Machine-learning estimates, not calculations

## monoclinic HfO2, K_Hf-K_i complex
estimated HSE06 results
remark: shallow levels aren't counted
position of the 0/-2 level above the VBM: 1.63 eV

## 4H-SiC (space group P63mc), Cu atom at an interstitial site next to interstitial Cu
surrogate HSE06 results
neutral complex dissociation energy: 1.36 eV

## α-Al2O3, As substituting for Al next to Si replacing an Al atom
surrogate HSE06 results
reaction energy gain for As_Al(0) + Si_Al(+1) → As_Al–Si_Al(+1): 0.18 eV

## hexagonal GaN, titanium in place of one gallium atom next to an extra, interstitial fluorine atom
surrogate HSE06 results
neutral complex dissociation energy: 3.15 eV